Neural-network predictions for materials that may not exist (not first-principles results).

1. two-layer CrHCl: ML-r²SCAN+rVV10 (remark: this method failed a lab check) work of adhesion 0.255 J m-2
2. two-layer SnTe$_2$: ML-r²SCAN+rVV10 (remark: this method failed a lab check) work of adhesion 0.323 J m-2
3. bilayer CrOCl: ML-r²SCAN+rVV10 (remark: this method failed a lab check) work of adhesion 0.238 J m-2
4. two-layer TiTeSe$_4$: ML-r²SCAN+rVV10 (remark: this method failed a lab check) work of adhesion 0.293 J m-2